Calculated results with some random noise added

Formula  Space group  Case  Theory  Remark  Result
wurtzite GaN  -  first-neighbour pair formed by As substituting for N and the As_N substitutional defect  approximate HSE06  -  binding energy in the neutral charge state -0.02 eV
o-HfO2  Pca21  nearest-neighbor pair of Zr at a Hf site and C on the O site  approximate HSE06  C_O–Zr_Hf(+6) has rearranged away from the named sites; the host may rearrange around C_O–Zr_Hf(+6); C_O–Zr_Hf(+6) may not be converged; the host may rearrange around C_O(+6); C_O(+6) may not be converged  energy lowering upon pairing, C_O(+6) + Zr_Hf(0) → C_O–Zr_Hf(+6) -0.06 eV